Surrogate-model predictions for known or invented materials:

When RbScSb2O7 (P-1) is calculated with ML-r²SCAN, the hole eff. mass is 7.2 m0. We ran ML-r²SCAN+rVV10 with HSE06 band edges on Ir (001) on monoclinic tungsten trioxide-structured WO3 (010) and found that its n-type barrier height is 0.05 eV.